Output of a DFT surrogate for real and hypothetical materials

We ran ML-r²SCAN+rVV10 on C16H20Br2P4O4 (I-42m) and found that its effective mass of electrons is 4.7 m₀.
We ran ML-r2SCAN meta-GGA on AmAsO8Ti2(010) (C222) and found that its surface formation energy is 0.78 J/m².
When SiO2/HfO2 (amorphous, dipole layer: B oxide) is calculated with ML-r2SCAN meta-GGA (remark: a learned potential made the glass; this method failed a lab check; the HfO2 is largely crystalline), the V_th shift is -0.140 V.
When the In_i defect in CaIn4S7 (Pmn2_1) is calculated with ML-r²SCAN with HSE06 band edges (remark: further charges may be stable), the (+1/0) thermodynamic transition level above the valence band edge is 2.72 eV.
We ran ML-HSE06 hybrid DFT on AlCoF6K (Imma) and found that its estimated energy gap is 5.03 eV.
When a neutral Ag vacancy in YAg6O8Cl (Fm-3m) (Ag-rich) is calculated with ML-r2SCAN meta-GGA, the ΔE_f is 1.46 eV.
We ran ML-r2SCAN meta-GGA on non-crystalline Ge21As24Se55 (at.%) (remark: a learned potential made the glass) and found that its static relative permittivity ε_r is 10.1.
We ran ML-r²SCAN+rVV10 with HSE06 band edges on NbB(010) [Cmcm]/BeO(10-10) [P6_3mc] (remark: this method failed a lab check) and found that its Schottky barrier Φ_n is 4.49 eV.